Machine-learning estimates, not calculations

Compound, Space group, System, Functional, E_bind for Ta_Hf^1+ + Li_i^1+ -> (Ta_Hf–Li_i)^2+ (> 0 is attractive) [eV]
monoclinic HfO2, P21/c, Ta on Hf's site next to interstitial Li, ML-HSE06 hybrid DFT, -0.13